Estimates for ideal, clean interfaces

Within ML-estimated r2SCAN+rVV10, Ge(100) (Fd-3m)/MnTe(10-10) (P6$_3$/mmc) is found to have a work of separation per unit area of 0.94 J m⁻².
I-42m Cu2CdSnTe4(001) on Pm-3m SrTiO3(100) was studied in ML-estimated r2SCAN+rVV10, where its work of separation per unit area equals 0.58 J m⁻².
Within ML-estimated r2SCAN+rVV10, R-3 La4Ti3O12(01-12) on Pnma LaFeO3(110) is found to have a work of separation per unit area of 2.25 J m⁻².
Within ML-estimated r2SCAN+rVV10, Fm-3m Pt(111) on P-3m1 CaZn2P2(0001) (remark: this method failed a lab check: work of separation) is found to have a work of separation per unit area of 2.15 J m⁻².